README: all listed values are machine-learned estimates of what the stated method would give and should not be cited as calculations or measurements. Some random noise has been added.

Based on ML-r2SCAN meta-GGA, the work of adhesion (energy per area to part the interface into relaxed surfaces, leaving the impurity where the energy is lower) for an overlayer of Sb(0001) on NiSi(111) with chlorine at 7.0 atoms per nm² at the buried interface (remark: not checked against measurements) is estimated at 0.2 J/m².
Question: For the carbon interstitial sitting between the HfGe (FeB type) film and the Si(100) surface (remark: an idealized interface), what is the segregation energy (final minus initial energy as the dopant leaves the semiconductor interior for the best interface site) in ML-r2SCAN meta-GGA? Answer: -3.1 eV.
Question: For the S_Si substitutional defect at the buried interface of PtSn4-covered SiGe(110) (remark: an idealized interface), what is the dopant segregation energy in ML-r2SCAN meta-GGA? Answer: -2.4 eV.
The table lists the ML-r2SCAN meta-GGA work of separation after relaxation for the Ag(001)/polar orthorhombic hafnia-type HfO2(210) interface after the addition of carbon at a dose of 4.4e14 cm^-2 (remark: not checked against measurements) as 0.6 J/m².
This section concerns a substitutional bismuth atom at the Si(111) face beneath a layer of ErBi (remark: an idealized interface), whose segregation energy (dopant energy at the best interface site minus that inside the semiconductor) in ML-r2SCAN meta-GGA is about -1.5 eV.
